ML estimates for known or invented materials (not first-principles results).

ML-r2SCAN with HSE06 band edges run on orthorhombic Mg2CdSeTe2 (Cmc21, no. 36), aluminum incorporated on the cadmium sublattice (AlCd), growth conditions giving the lowest defect formation energy (remark: further charges may be stable) finished: formation energy with Fermi level in mid gap = -0.1 eV
ML-r2SCAN with hybrid band edges run on amorphous Ti0.7Ba0.3O1.35–GaN interface (remark: a learned potential made the glass; this method failed a lab check) finished: electron barrier = 1.4 eV
ML-r2SCAN on a learned potential's paths run on La2ScMgO (P4/mmm), O migration by the vacancy mechanism, path: the easiest finished: migration barrier = 2.3 eV
ML-r2SCAN with hybrid band edges run on amorphous SiO2–InAs interface (remark: a learned potential made the glass; this method failed a lab check) finished: electron barrier = 5.1 eV
ML-DFT (r2SCAN) run on monoclinic Fe2CoSc4 (001) surface (C2/m, no. 12) finished: adsorption energy of NH2 by r2SCAN = -1.8 eV
ML-r2SCAN+rVV10 with HSE06 band edges run on ML HfS2 contacted by VN (100) (remark: this method failed a lab check) finished: electron barrier = 0.3 eV
ML-r2SCAN+rVV10 with HSE06 band edges run on film of Fe (110) on Sr-terminated orthorhombic perovskite-type SrZrO3 (101) finished: electron barrier = 1.3 eV
ML-DFT (r2SCAN) run on RaCdP2S7 (P-1) finished: electronic permittivity = 4.9
ML-r2SCAN with HSE06 band edges run on V3Ge on a CdZnTe2 (110) substrate (remark: this method failed a lab check) finished: electron barrier = 0.5 eV
ML-r2SCAN+rVV10 run on Hf2S (0001) (P63/mmc)/BaTiO3 (11-20) (R3m) interface (remark: this method failed a lab check) finished: work of separation = 2.8 J/m²
ML-hybrid DFT (HSE06) run on SiC (P3m1), N on C's site (remark: further charges may be stable) finished: transition level above valence band (+1/0) = 2.7 eV
ML-DFT (r2SCAN) run on rhombohedral Mg2Zn7 (01-12) surface (R-3m, no. 166) finished: surface energy = 0.9 J/m2
ML-DFT (r2SCAN) run on a-SiO2/(P,Tc)Ox/a-HfO2 (P:Tc = 75:25 in the interlayer) (remark: a learned potential made the glass; this method failed a lab check; the HfO2 is largely crystalline) finished: threshold shift = -0.46 V
ML-DFT (r2SCAN) run on monoclinic Ba2ScNbO6 (C2/m, no. 12), neutral oxygen vacancy (VO), O-rich chemical potentials finished: formation energy = 6.6 eV
ML-DFT (r2SCAN) run on tetragonal Sc3ZnGa3Co2Pt3 (P4, no. 75) finished: plasma frequency = 2.9 eV
ML-DFT (r2SCAN) run on NbRh3 on a Si (111) substrate finished: interface energy = -1.1 J/m²
ML-r2SCAN+rVV10 run on P-3m1 MgCl2(0001) on P-3m1 CaZn2As2(0001), fit 2 (remark: this method failed a lab check) finished: work of separation = 0.2 J/m²
ML-r2SCAN+rVV10 run on RbCl (100) (Fm-3m)/Cu (111) (Fm-3m) interface (remark: this method failed a lab check) finished: work of separation = 0.5 J/m²
ML-hybrid DFT (HSE06) run on Mg4InGaAs2S4 (Cm) finished: estimated band gap = 2.1 eV
ML-HSE06 + SOC run on AlAs1−xSbx (x = 0.375)/InxAl1−xAs (x = 0.125) heterostructure, coherently strained to (001)-oriented InP (remark: this method failed a lab check) finished: electron barrier from the first layer into the second = -0.1 eV
ML-DFT (r2SCAN) run on trigonal Eu4CoPd (P3m1, no. 156) finished: shear modulus = 13 GPa
ML-r2SCAN with HSE06's shift run on amorphous P79Ga21 oxide (remark: a learned potential made the glass; this method failed a lab check) finished: estimated Tauc gap = 6.6 eV
ML-DFT (r2SCAN) run on thallium in copper at 750 K finished: free energy of segregation to grain boundaries = -0.7 eV
an ML model of the study of adsorption in HSE06+D4 (starting from r2SCAN's structures) run on monoclinic NaYP2O7 (101) surface (P21, no. 4) finished: adsorption energy of OH by HSE06+D4 = 1.6 eV
ML-DFT (r2SCAN) run on BePd on a Si (110) substrate, with S segregation finished: interface energy = 0.5 J/m²
an ML model of the study of adsorption in HSE06 (starting from r2SCAN's structures) run on orthorhombic Rh11Sb3 (011) surface (Amm2, no. 38) finished: adsorption energy of H by HSE06 = -0.8 eV
ML-r2SCAN+rVV10 with HSE06 band edges run on film of Pt3Sn (111) on rock salt-type KBr (110) finished: electron barrier = 2.9 eV
ML-r2SCAN with HSE06's shift run on amorphous Zr0.74Ta0.17Hf0.09O2.085 (remark: a learned potential made the glass; this method failed a lab check) finished: estimated Tauc gap = 4.9 eV
ML-r2SCAN+rVV10 run on trigonal RuSBr6 (P-31m, no. 162) finished: formation energy = -0.2 eV/atom
ML-r2SCAN+rVV10 run on Na2Ca5Ti2Si2S8 (R-3) (remark: without LO-TO splitting) finished: highest zone-center phonon = 448 cm-1
ML-r2SCAN+rVV10 run on monoclinic RbCeGeS4 (P21/m, no. 11) finished: shear modulus = 14 GPa
ML-DFT (r2SCAN) run on Y4GaSiGe2 (Amm2), (013) surface finished: adsorption energy of O by r2SCAN = -2.2 eV